Values estimated by a neural network for real and hypothetical materials (not simulated directly)

formula, symmetry, system, method, migration barrier [eV]
ZnV2O6, P-1, "zinc vacancy diffusion, ion charge: 2, path: the easiest", ML-r²SCAN on a learned potential's paths, 0.86
PbO, P42/m, "Pb migration by the interstitial mechanism, charge: 2, path: the easiest", ML-HSE06 on a learned potential's paths, 0.18